Rough figures, taken from calculations and perturbed at random

Task: estimate the approximate HSE06 result for strontium replacing a hafnium atom next to strontium on the hafnium site in polar orthorhombic HfO2.
Answer: association energy for Sr_Hf(-2) + Sr_Hf(0) → Sr_Hf–Sr_Hf(-2) 0.9 eV